* NiSb2/Ge(111) metal-semiconductor junction: ML-DFT-r2SCAN interface energy 0.66 J/m²
* RuGa on 4H-SiC(0001): ML-DFT-r2SCAN interface energy 1.53 J/m²
* NiGe/β-Ga2O3(100) metal-semiconductor junction: ML-DFT-r2SCAN interface energy 1.79 J/m²
* Y5Ge3/β-Ga2O3(-201) metal-semiconductor junction: ML-DFT-r2SCAN interface energy -4.59 J/m²
* ZrPd3/Cd2SeTe(001) metal-semiconductor junction: ML-DFT-r2SCAN interface energy 0.91 J/m²
* LaGe/InP(001) metal-semiconductor junction: ML-DFT-r2SCAN interface energy -0.65 J/m²
* HfPt3/CdSe(000-1) metal-semiconductor junction: ML-DFT-r2SCAN interface energy 1.21 J/m²
* ErPt2/Si(001) metal-semiconductor junction, with Pt segregated at the interface: ML-DFT-r2SCAN interface energy -0.22 J/m²
* V2Ga5 on SiGe(110): ML-DFT-r2SCAN interface energy 1.02 J/m²
* TaSi2/F-terminated diamond(110) metal-semiconductor junction: ML-DFT-r2SCAN interface energy -2.43 J/m²
* CoZn13/ZnO(000-1) metal-semiconductor junction: ML-DFT-r2SCAN interface energy 0.91 J/m²
* Cd/AlN(10-10) metal-semiconductor junction: ML-DFT-r2SCAN interface energy 1.92 J/m²
* Zr2Si/InAlP2(001) metal-semiconductor junction: ML-DFT-r2SCAN interface energy -0.11 J/m²
* Fe5Si3/4H-SiC(0001) metal-semiconductor junction: ML-DFT-r2SCAN interface energy 2.55 J/m²
* Gd3Si5/BeTe(110) metal-semiconductor junction: ML-DFT-r2SCAN interface energy -0.23 J/m²
* ScSi/diamond(111) metal-semiconductor junction: ML-DFT-r2SCAN interface energy 2.78 J/m²
* Tl/BP(110) metal-semiconductor junction: ML-DFT-r2SCAN interface energy 1.77 J/m²
* VSn2/InAlAs2(110) metal-semiconductor junction: ML-DFT-r2SCAN interface energy 0.79 J/m²
* ScRh3 on InAlAs2(110): ML-DFT-r2SCAN interface energy -0.02 J/m²
* MgEr/BP(001) metal-semiconductor junction: ML-DFT-r2SCAN interface energy -0.34 J/m²
* ZrCu5/3C-SiC(001) metal-semiconductor junction: ML-DFT-r2SCAN interface energy 1.50 J/m²
* Ti3Pd5/O-terminated diamond(111) metal-semiconductor junction: ML-DFT-r2SCAN interface energy -5.50 J/m²
* C49-TiSi2/β-Ga2O3(100) metal-semiconductor junction: ML-DFT-r2SCAN interface energy -1.55 J/m²
* TiB2 on Si(110), with segregated H: ML-DFT-r2SCAN interface energy 1.83 J/m²
* Zr2Rh/Si(110) metal-semiconductor junction: ML-DFT-r2SCAN interface energy -0.46 J/m²
* Lu on BeTe(110): ML-DFT-r2SCAN interface energy -1.44 J/m²
* ErAu2 on AlGaN2(0001): ML-DFT-r2SCAN interface energy 1.10 J/m²
* α-FeSi2/Ga2AsSb(001) metal-semiconductor junction: ML-DFT-r2SCAN interface energy 1.73 J/m²
* Fe5Si3/InGaAs2(001) metal-semiconductor junction: ML-DFT-r2SCAN interface energy 1.90 J/m²
* NbPd3/Ga2AsP(110) metal-semiconductor junction: ML-DFT-r2SCAN interface energy 0.56 J/m²
* CaAg/Si(110) metal-semiconductor junction: ML-DFT-r2SCAN interface energy 0.24 J/m²
* VRh/AlN(0001) metal-semiconductor junction: ML-DFT-r2SCAN interface energy 1.85 J/m²